Output of a DFT surrogate for known or invented materials (not simulated directly).

ML-r2SCAN gives KMgN (Pnma) (300 K) an isotopically pure lattice thermal conductivity of 5.9 W/(m K).

ML-r2SCAN predicts that a H$_2$NaO$_4$Sb(101) slab (P$\bar{1}$) (from the bulk band edges) has an ionization potential of 6.95 eV.